# Estimates from a network trained on simulations

| Compound | Space group | Theory | Remark | Predicted band-gap energy [eV] |
|---|---|---|---|---|
| monoclinic AcAl3O6 | Cc | ML-HSE06 hybrid DFT | - | 5.66 |
| monoclinic ZnBePN3 | Pm | ML-DD-RSH-CAM with spin-orbit coupling | - | 6.13 |
| monoclinic Ba3MgGa6O12(O2) | Cm | ML-HSE06 hybrid DFT | - | 4.57 |
| Mg3TiNiAs4O16 | P-1 | ML-HSE06 hybrid DFT | - | 4.31 |
| (NO2)8PaV7F48 | Immm | ML-HSE06 hybrid DFT | - | 4.71 |
| triclinic neodymium ultraphosphate | P1 | ML-HSE06 hybrid DFT | 4f levels left out | 7.58 |
| orthorhombic MnTa3N4 | Fdd2 | ML-HSE06 hybrid DFT | - | 0.00 |
| tetragonal PrCoB | I4/m | ML-HSE06 hybrid DFT | 4f levels left out | 0.00 |
| Ru4Ir5 | R-3m | ML-HSE06 hybrid DFT | - | 0.00 |
| monoclinic NaLi2BO3 | P21/c | ML-HSE06 hybrid DFT | - | 6.24 |
| monoclinic AgHC2O2 | P21/c | ML-HSE06 hybrid DFT | - | 3.06 |
| Sc2Te2Se | Immm | ML-HSE06 hybrid DFT | - | 0.61 |